Estimated by a model fitted to DFT

## P6/mmm LaGa2(10-11) on Pm-3m LaMg(100)
ML-estimated r2SCAN+rVV10 results
work of separation per unit area: 1.84 J/m²

## Ti2GaC(10-10)/MgPd(110) stack
ML-estimated r2SCAN+rVV10 results
work of separation per unit area: 2 J/m²

## layered boron nitride-type BN(0001)/Sn(100) interface
ML-estimated r2SCAN+rVV10 results
remark: this method failed its lab check
interface separation energy: 0.31 J/m²

## P-3m1 BaMg2As2(0001) on P42/mnm TiO2(100)
ML-estimated r2SCAN+rVV10 results
work of separation per unit area: 0.73 J/m²

## ZnAl2O4(111)/ScAlN2(100) [wurtzite (11-20)] stack
ML-estimated r2SCAN+rVV10 results
work of separation per unit area: 3.15 J/m²

## ZrRh3(110)/ZrB2(10-11) stack
ML-estimated r2SCAN+rVV10 results
work of separation per unit area: 4.44 J/m²

## Fm-3m Ir(100) on C2/m Hf2Te(100)
ML-estimated r2SCAN+rVV10 results
work of separation per unit area: 4.06 J/m²

## ScAs(100)/RuP2(101) stack
ML-estimated r2SCAN+rVV10 results
remark: this method failed a lab check: work of separation
work of separation per unit area: 1.45 J/m²

## Fd-3m Ti2C(100) on Fm-3m MgSe(100)
ML-estimated r2SCAN+rVV10 results
remark: this method failed a lab check: work of separation
work of separation per unit area: 1.16 J/m²

## CoSn(10-10)/MgB4(001) stack
ML-estimated r2SCAN+rVV10 results
remark: this method failed a lab check: work of separation
work of separation per unit area: 3.23 J/m²

## CaAg(010)/CsPbF3(100) stack
ML-estimated r2SCAN+rVV10 results
remark: this method failed a lab check: work of separation
work of separation per unit area: 1.27 J/m²

## OsO2(101)/Ru(0001) interface
ML-estimated r2SCAN+rVV10 results
remark: this method has passed no lab check, and failed one on pairs that react
interface separation energy: 3.32 J/m²

## zinc-blende BN(110)/LiTa3O8(110) stack
ML-estimated r2SCAN+rVV10 results
work of separation per unit area: 1.5 J/m²

## HfB2(10-11)/Ta5N6(0001) stack
ML-estimated r2SCAN+rVV10 results
work of separation per unit area: 3.15 J/m²

## Rh(100)/Ga(100) stack
ML-estimated r2SCAN+rVV10 results
work of separation per unit area: 4.43 J/m²

## P4/mmm TiAlN2(001) [rock salt (100)] on Cmcm ZrSi2(001)
ML-estimated r2SCAN+rVV10 results
work of separation per unit area: 2.28 J/m²

## Ti3Se4(10-10)/VH2(110) stack
ML-estimated r2SCAN+rVV10 results
work of separation per unit area: 1.7 J/m²

## Ni2In3(01-11)/NbIr3(110) stack
ML-estimated r2SCAN+rVV10 results
work of separation per unit area: 3.56 J/m²

## CuAu(001)/Zr2Si(001) stack
ML-estimated r2SCAN+rVV10 results
work of separation per unit area: 3.88 J/m²

## TiW(100) [bcc (100)]/InSb(100) stack
ML-estimated r2SCAN+rVV10 results
remark: this method failed a lab check: work of separation
work of separation per unit area: 2.94 J/m²

## Cs(111)/KLuS2(10-14) stack
ML-estimated r2SCAN+rVV10 results
remark: this method failed a lab check: work of separation
work of separation per unit area: 0.25 J/m²

## La(001) on LaOBr(001) (matlockite structure)
ML-estimated r2SCAN+rVV10 results
remark: this method failed a lab check: a work of adhesion's change between two substrates
interface separation energy: 0.62 J/m²

## P63/mmc Be(10-11) on P6/mmm NbB2(10-11)
ML-estimated r2SCAN+rVV10 results
work of separation per unit area: 3.23 J/m²

## TiAl3(001)/BaB2Se6(001) stack
ML-estimated r2SCAN+rVV10 results
remark: this method failed a lab check: work of separation
work of separation per unit area: 1.81 J/m²